* BRhAu2Cl12 [P-1]: ML-hybrid DFT (HSE06) predicted direct band gap with SOC 2.20 eV
* WZnMg2O6 [R3]: ML-DFT (r2SCAN) predicted direct band gap with SOC 3.44 eV
* Mg3La3Ac12As15N2 [P1]: ML-hybrid DFT (HSE06) predicted direct band gap with SOC 0.65 eV
* Cu2Al6Cs4SeS9O2 [C2]: ML-DFT (r2SCAN) predicted direct band gap with SOC 2.78 eV
* AuSr2N [R-3m]: ML-DFT (r2SCAN) predicted direct band gap with SOC 0.79 eV
* Ca4KSb2As [P4/mmm]: ML-hybrid DFT (HSE06) predicted direct band gap with SOC 1.66 eV
* NaSb [Pmma]: ML-hybrid DFT (HSE06) predicted direct band gap with SOC 0.75 eV
* C10H12N2O5 [P21]: ML-r²SCAN+rVV10 predicted direct band gap with SOC 3.31 eV
* Hf4Sb3PS14 [C2]: ML-r²SCAN+rVV10 predicted direct band gap with SOC 1.47 eV
* Ag2KRbPo2 [C2/c]: ML-r²SCAN+rVV10 predicted direct band gap with SOC 0.10 eV
* Mg5Te4Se [P3m1]: ML-hybrid DFT (HSE06) predicted direct band gap with SOC 2.52 eV
* ZnBeSe2 [Pmc21]: ML-hybrid DFT (HSE06) predicted direct band gap with SOC 3.25 eV